Values estimated by a neural network for known or invented materials

Rh<sub>2</sub>TaHf (Fm-3m), (110)-oriented surface by ML-r²SCAN -> specific surface energy 1.71 J m⁻²
Cd<sub>9</sub>Nd<sub>2</sub>LaAs<sub>9</sub> (Ama2) by ML-r²SCAN+rVV10 -> shear modulus μ 28.6 GPa
Co<sub>3</sub>W<sub>2</sub>Si Laves phase by ML-r²SCAN -> ΔH<sub>f</sub> -0.20 eV per atom
glassy Si<sub>39</sub>Ag<sub>10</sub>Te<sub>51</sub> by ML-r²SCAN with HSE06's shift (remark: a learned potential made the glass; this method failed a lab check) -> predicted Tauc gap 0.76 eV
PrNaS2 (P21/c) by ML-r²SCAN -> ΔH<sub>f</sub> -2.03 eV per atom
Al2OF9 (P63/mmc) by ML-r²SCAN+U+rVV10 -> shear modulus μ 30.5 GPa
Ti<sub>6</sub>Cs<sub>2</sub>O<sub>13</sub> (C2/m), O<sub>i</sub> by ML-r²SCAN with HSE06 band edges (remark: further charges may be stable) -> (0/+) CTL above the VBM 1.54 eV
amorphous Sb oxynitride with 46% N by ML-r²SCAN+rVV10 (remark: a learned potential made the glass) -> energy of formation -0.83 eV per atom
beta-tungsten, dilute limit of Nb doping by ML-r²SCAN -> E<sub>sol</sub> relative to the pure solute element 0.05 eV
a-Sc<sub>57</sub>Al<sub>31</sub>W<sub>12</sub> by ML-r²SCAN (remark: a learned potential made the glass; the modulus is about 15% above a fully relaxed glass's) -> Young's modulus 81 GPa
PbHf<sub>0.75</sub>Sn<sub>0.25</sub>O<sub>3</sub>/PbHf<sub>0.5</sub>Ge<sub>0.5</sub>O<sub>3</sub> heterojunction grown on LaScO<sub>3</sub>(001) by an ML model of a dielectric-dependent hybrid+SOC (remark: this method failed a lab check) -> conduction band discontinuity ΔE<sub>c</sub> (positive if higher in PbHf<sub>0.5</sub>Ge<sub>0.5</sub>O<sub>3</sub>) -0.11 eV
interface between V<sub>3</sub>Os and amorphous HfO<sub>2</sub> by ML-r²SCAN (remark: a learned potential made the glass) -> unrelaxed W<sub>ad</sub> 3.30 J m⁻²
schafarzikite-type CoSb<sub>2</sub>O<sub>4</sub> by ML-r²SCAN (remark: without LO-TO splitting) -> highest-frequency Γ mode without LO–TO splitting 728 cm⁻¹
Ba<sub>2</sub>LiBrO<sub>6</sub> (Fm-3m) by ML-HSE06 -> predicted band gap E<sub>g</sub> 2.76 eV
RhCeI (P-3m1), (0001)-oriented surface by ML-r²SCAN+rVV10 -> VBM depth below vacuum 5.01 eV
MgLaSiO<sub>4</sub>F (C2/c) by ML-r²SCAN+rVV10 -> effective mass of electrons 3.4 m0
glassy 39.2ZnO-28.6WO<sub>3</sub>-26.5GeO<sub>2</sub>-5.8In<sub>2</sub>O<sub>3</sub> (mol%) by ML-r²SCAN+rVV10 (remark: a learned potential made the glass) -> density (d) 5.67 g cm⁻³
glassy 30.2Al<sub>2</sub>O<sub>3</sub>-20.6B<sub>2</sub>O<sub>3</sub>-41.3SiO<sub>2</sub>-7.9P<sub>2</sub>O<sub>5</sub> (mol%) by ML-r²SCAN+rVV10 (remark: a learned potential made the glass) -> energy of formation -2.86 eV per atom
MgNa<sub>2</sub>Si<sub>5</sub>O<sub>12</sub> pyroxene, P<sub>Si</sub>, growth conditions giving the lowest defect formation energy by ML-r²SCAN with HSE06 band edges (remark: further charges may be stable) -> formation energy with the Fermi level at midgap 0.71 eV
InAuZr (F-43m), Pd<sub>In</sub> by ML-HSE06 (remark: further charges may be stable) -> (0/+) CTL above the VBM 0.23 eV
BeSnBi2 (P-3m1), (0001) surface by ML-r²SCAN+rVV10 -> specific surface energy 0.35 J m⁻²
LaAsO<sub>4</sub> (lanthanum arsenate) (I4<sub>1</sub>/amd), (110)-oriented surface, from the bulk band edges by ML-HSE06 -> VBM depth below vacuum 8.69 eV
GaN/In<sub>0.1875</sub>Al<sub>0.375</sub>Ga<sub>0.4375</sub>N heterojunction grown on ZnO(10−10) by ML-HSE06+SOC (remark: this method failed a lab check) -> valence band discontinuity ΔE<sub>v</sub> (positive if higher in GaN) 0.09 eV
glassy 46.3GeO<sub>2</sub>-35.8BaO-12.6TiO<sub>2</sub>-5.3La<sub>2</sub>O<sub>3</sub> (mol%) by ML-r²SCAN+rVV10 (remark: a learned potential made the glass) -> density (d) 4.89 g cm⁻³
H<sub>2</sub>Si<sub>2</sub>O<sub>3</sub> (hydrogen silsesquioxane) (R3m) by ML-r²SCANh -> high-frequency dielectric constant ε<sub>∞</sub> 2.27
Co on AlP(110) by ML-r²SCAN with HSE06 band edges (remark: this method failed a lab check) -> electron Schottky barrier 0.68 eV
Ti<sub>3</sub>Ir/AlGaN<sub>2</sub> (0001) Schottky contact by ML-r²SCAN -> interface energy E<sub>int</sub> -1.01 J m⁻²
amorphous SiO<sub>2</sub>/HfO<sub>2</sub> with a mixed-oxide dipole layer (75% Ce, 25% Ga) by ML-r²SCAN (remark: a learned potential made the glass; this method failed a lab check; the HfO2 is largely crystalline) -> ΔV<sub>th</sub> -0.407 V
W<sub>2</sub>SrO<sub>6</sub> (P1) by ML-r²SCAN+U -> m<sub>h</sub>* 1.39 m0
a-Fe<sub>50</sub>La<sub>17</sub>Ta<sub>24</sub>Cu<sub>9</sub> by ML-r²SCAN (remark: a learned potential made the glass; the modulus is about 15% above a fully relaxed glass's) -> Young's modulus 73 GPa
RhFeScSb<sub>2</sub> (I-4m2) by ML-HSE06 -> predicted band gap E<sub>g</sub> 0.00 eV
interface between crystalline Ta<sub>3</sub>TiN<sub>4</sub> and amorphous Al<sub>2</sub>O<sub>3</sub>, with 4.5 O/nm² at the interface by ML-r²SCAN (remark: a learned potential made the glass; this method failed a lab check) -> effective work function (EWF) 4.91 eV